Estimated by a model fitted to DFT

We ran ML-estimated r2SCAN+rVV10 on monoclinic As$_{2}$Se$_{3}$(010)/orthorhombic Rb$_{2}$P$_{3}$(111) and found that its ideal work of separation is 0.46 J/m2.
When hexagonal FeSn(0001)/cubic ScPtSb(110) is calculated with ML-estimated r2SCAN+rVV10 (remark: this method failed a lab check: work of separation), the ideal work of separation is 2 J/m2.
When P63/mmc Mo2GaC(10-10) on Fm-3m ZrB12(110) is calculated with ML-estimated r2SCAN+rVV10, the ideal work of separation is 2.49 J/m2.
When cubic Co$_{2}$MnSn(110)/cubic LaMg$_{2}$(111) is calculated with ML-estimated r2SCAN+rVV10, the ideal work of separation is 2.54 J/m2.
When orthorhombic Mo$_{2}$C(010)/tetragonal AgGaSe$_{2}$(101) is calculated with ML-estimated r2SCAN+rVV10 (remark: this method failed a lab check: work of separation), the ideal work of separation is 2.15 J/m2.
We ran ML-estimated r2SCAN+rVV10 on R32 Ni3S2(10-11) on I4/mmm TiH2(101) and found that its ideal work of separation is 1.67 J/m2.
We ran ML-estimated r2SCAN+rVV10 on hexagonal GaS(0001)/orthorhombic Ba$_{2}$PdF$_{6}$(100) and found that its ideal work of separation is 0.17 J/m2.
We ran ML-estimated r2SCAN+rVV10 on the TiAl(101)/WB(110) interface (remark: this method has passed no lab check, and failed one on pairs that react) and found that its ideal work of separation is 3.81 J/m2.